Estimates from a network trained on simulations for real and hypothetical materials (not simulated directly).

[ML-DFT-r2SCAN] MgMn4NbGe12 [P-3]: elastic constant C33 = 160 GPa
[ML-DFT-r2SCAN] Hf6Ir2RhC [P2/m]: elastic constant C33 = 274 GPa
[ML-DFT-r2SCAN] Al2Cu6Pt [P4/mmm]: elastic constant C33 = 192 GPa
[ML-r2SCAN+rVV10] C12H10Br3As2Sb [C2/c]: elastic constant C33 = 23 GPa
[ML-r2SCAN+rVV10] Al2As4CdSn [I-42m]: elastic constant C33 = 93 GPa
[ML-r2SCAN+rVV10] AlPdSc2 [R3m]: elastic constant C33 = 147 GPa
[ML-DFT-r2SCAN] Ba6IrCu2Ag [Cmm2]: elastic constant C33 = 25 GPa
[ML-DFT-r2SCAN] Ge4RhY2 [Amm2]: elastic constant C33 = 153 GPa
[ML-DFT-r2SCAN] LaIrZn2 [Cmcm]: elastic constant C33 = 111 GPa
[ML-DFT-r2SCAN] Sr3Pd2Si4 [C2/m]: elastic constant C33 = 122 GPa
[ML-DFT-r2SCAN] Mn2Ni9Zn [P4/mmm]: elastic constant C33 = 260 GPa
[ML-r2SCAN+rVV10] KSn5Cl11 [C2/m]: elastic constant C33 = 30 GPa
[ML-r2SCAN+rVV10] Ag2GeRaS3Se [P1]: elastic constant C33 = 61 GPa
[ML-DFT-r2SCAN] Ge2In3IrLa3 [R-3m]: elastic constant C33 = 136 GPa
[ML-DFT-r2SCAN] Hf3N8NbY3 [R-3m]: elastic constant C33 = 397 GPa
[ML-DFT-r2SCAN] PuRb2Se4Y [P2/m]: elastic constant C33 = 66 GPa
[ML-DFT-r2SCAN] LaPdPt5Ta3 [Cmmm]: elastic constant C33 = 330 GPa
[ML-DFT-r2SCAN] BaF12Nb2 [C2]: elastic constant C33 = 37 GPa
[ML-r2SCAN+U] BaGaAgHf6 [P312]: elastic constant C33 = 94 GPa
[ML-DFT-r2SCAN] Ga4In12MnTi [P-62m]: elastic constant C33 = 70 GPa
[ML-r2SCAN+rVV10] S2Se3Sn6Te [C2/m]: elastic constant C33 = 69 GPa
[ML-DFT-r2SCAN] Y3Ga3Ir2Cu [P-62m]: elastic constant C33 = 151 GPa
[ML-DFT-r2SCAN] Mg5Ni5Sb [P3m1]: elastic constant C33 = 153 GPa
[ML-r2SCAN+rVV10] S4Sn3Y4 [P-1]: elastic constant C33 = 120 GPa